compound & space group & functional & remark & highest zone-center phonon [cm⁻¹] \\
\hline
TaMoTe3I & Pmmn & ML-r²SCAN+rVV10 & without LO-TO splitting & 262 \\
Ba6 Ge3 S5 Se10 Tl6 & P-1 & ML-r²SCAN+rVV10 & without LO-TO splitting & 365 \\
Ac1 Al12 La3 O28 Sr4 & P2₁/c & ML-r2SCAN & without LO-TO splitting & 927 \\
Mg1 O5 Sn2 & Cmcm & ML-r²SCAN+U & without LO-TO splitting & 748 \\